Q: What does ML-DFT (r2SCAN) give for Fe2Ni6Pt24Rh [P-1]?
A: The reflectance (650 nm) is 72.9 %.

Q: What does ML-DFT (r2SCAN) give for UTa<sub>12</sub> [I4/mmm, No. 139]?
A: The reflectance (650 nm) is 59.5 %.